Sc6InAg2Au5 [P3m1] by ML-DFT (r2SCAN) → absorption of a small sphere in water (400 to 700 nm) 20.9 μm²/μm³
Mn6Zn6NiAgRh10 [Immm] by ML-DFT (r2SCAN) → absorption of a small sphere in water (400 to 700 nm) 14.2 μm²/μm³
Rh2Ir3S8 [C2/m] by ML-DFT (r2SCAN) → absorption of a small sphere in water (400 to 700 nm) 10.9 μm²/μm³
Ba12Sr3ZnSi2Au7 [Pnma] by ML-DFT (r2SCAN) → absorption of a small sphere in water (400 to 700 nm) 36.0 μm²/μm³
La2Zn5Pt3 [P-4m2] by ML-DFT (r2SCAN) → absorption of a small sphere in water (400 to 700 nm) 21.8 μm²/μm³
Sc3Zn2InCu4 [P1] by ML-DFT (r2SCAN) → absorption of a small sphere in water (400 to 700 nm) 20.3 μm²/μm³
Zr3NiPt3 [C2/m] by ML-DFT (r2SCAN) → absorption of a small sphere in water (400 to 700 nm) 13.6 μm²/μm³
SrLiAg4Hg [C2/m] by ML-DFT (r2SCAN) → absorption of a small sphere in water (400 to 700 nm) 29.8 μm²/μm³
Y6Ir2Ag [Immm] by ML-DFT (r2SCAN) → absorption of a small sphere in water (400 to 700 nm) 18.3 μm²/μm³
Pd5SiGa6 [P2/m] by ML-DFT (r2SCAN) → absorption of a small sphere in water (400 to 700 nm) 16.7 μm²/μm³
YbGe [P4/mmm] by ML-DFT (r2SCAN) → absorption of a small sphere in water (400 to 700 nm) 21.2 μm²/μm³
Ba9Sr12La5Re6Sn8 [Pm] by ML-DFT (r2SCAN) → absorption of a small sphere in water (400 to 700 nm) 18.5 μm²/μm³
Y2In9CuSi2 [P4mm] by ML-DFT (r2SCAN) → absorption of a small sphere in water (400 to 700 nm) 10.2 μm²/μm³
La2Al2Ag4PdAu [Pm] by ML-DFT (r2SCAN) → absorption of a small sphere in water (400 to 700 nm) 25.0 μm²/μm³
MgFe2Ge2 [P-3m1] by ML-DFT (r2SCAN) → absorption of a small sphere in water (400 to 700 nm) 13.8 μm²/μm³
RuAgZn2 [R-3m] by ML-DFT (r2SCAN) → absorption of a small sphere in water (400 to 700 nm) 17.5 μm²/μm³
Mg3Ga2 [P43212] by ML-DFT (r2SCAN) → absorption of a small sphere in water (400 to 700 nm) 7.46 μm²/μm³
Ag4BiRu [F-43m] by ML-DFT (r2SCAN) → absorption of a small sphere in water (400 to 700 nm) 14.6 μm²/μm³
RaRuPd [Imma] by ML-DFT (r2SCAN) → absorption of a small sphere in water (400 to 700 nm) 14.8 μm²/μm³
YZrAg [Cmcm] by ML-DFT (r2SCAN) → absorption of a small sphere in water (400 to 700 nm) 18.0 μm²/μm³
Ga5Co3Si8Mo6W2 [P-3m1] by ML-DFT (r2SCAN) → absorption of a small sphere in water (400 to 700 nm) 8.92 μm²/μm³
Bi2SbSe [P4/nmm] by ML-DFT (r2SCAN) → absorption of a small sphere in water (400 to 700 nm) 7.58 μm²/μm³
Ca3TmIn8Ag3 [P4/mmm] by ML-DFT (r2SCAN) → absorption of a small sphere in water (400 to 700 nm) 16.0 μm²/μm³
SrYZrMn2 [C2/m] by ML-DFT (r2SCAN) → absorption of a small sphere in water (400 to 700 nm) 20.7 μm²/μm³